Throughout this document, values are a machine-learned model's estimates of what the named functional would produce, not calculations or measurements. Some random noise has been added.

The value we adopt for the estimated HSE06 neutral-pair binding energy (positive when the pair is more stable than its separate neutral parts) of a single In atom replacing Ge with Co on the Si sublattice as its nearest neighbour in SiGe, ordered as zinc blende (the real alloy is random) is 0.63 eV.
At the estimated r2SCAN+rVV10 level, the relaxed work of separation (impurity left on the energetically preferred surface) for the interface between Pb(111) and La2SiO5(100) (X1 oxyorthosilicate structure) containing an amount of F equivalent to 1.40 ML (remark: this method failed a lab check: a work of adhesion's change between two substrates) is 1.27 J/m².
Note that the estimated r2SCAN relaxed adhesion energy (work per area to split the interface, minimized over which surface keeps the impurity) for the NiAl(110)/anti-CdI2-type Ta2C(01-11) stack with Mn impurities at 9.3e14 cm⁻² between the layers (remark: not checked against measurements) is 3.3 J/m2.
In estimated r2SCAN, the relaxed film-substrate work of separation associated with an interface holding H at a coverage of 1.88 ML between Sb(0001) and LaPO4(010) (monazite structure) (remark: not checked against measurements) is about 0.06 J/m2.
For SiGe, ordered as zinc blende (the real alloy is random) with Ni at an interstitial site sitting right next to F at a site normally held by Si, we find the estimated HSE06 neutral binding energy (referenced to the two isolated neutral defects, positive if pairing is favoured) to be about 2.01 eV.
What does estimated HSE06 give for the incremental binding energy (separate cluster and interstitial minus the combined complex, all neutral) of one Ni atom in an interstitial position trapped by the dopant-decorated vacancy S3V in germanium? about 2.0 eV.
For the vacancy-dopant cluster BeBi3V in Ge, estimated HSE06 gives the total binding energy (fully separated minus clustered, neutral charge states throughout) as 5.8 eV.
Estimated r2SCAN puts the segregation energy (energy change on moving the dopant from inside the semiconductor to its most stable interface site) for the Mg_Ge substitutional defect at the Al/Ge(001) interface (remark: an idealized interface) at -1.2 eV.
The table lists the estimated HSE06 neutral-pair binding energy for the nearest-neighbour configuration of the H interstitial and As occupying one O site in In2O3 as 0.9 eV.
